Surrogate-model predictions

Si (elemental silicon), N_i–Ga_Si pair; ML-predicted HSE; binding energy (positive if they attract) (Ga_Si(-1) + N_i(+1) → Ga_Si–N_i(0)): 0.93 eV
GaAs (gallium monoarsenide), Nb_Ga–In_Ga pair; ML-estimated HSE (remark: shallow levels aren't counted); transition level above valence band (+1/0): 0.71 eV
ZnO (zinc monoxide), Be_i–Ca_Zn pair; ML-estimated HSE; binding energy (positive if they attract) (between neutral defects): 0.21 eV
4H-SiC (P63mc), Sb on C's site next to Sn on C's site; surrogate HSE (remark: shallow levels aren't counted); transition level below conduction band (+2/+1): 2.53 eV